{"formula": "Na2La2CeS6", "sg": "C2/m, #12", "xc": "ML-r2SCAN+rVV10 shifted to the HSE06 gap", "Abbe number": 8.4}
{"formula": "SnO2 (100)/AlTaO4 (010)", "xc": "ML-r2SCAN+rVV10 with HSE06 band edges", "conduction offset (film less substrate) [eV]": -2.96}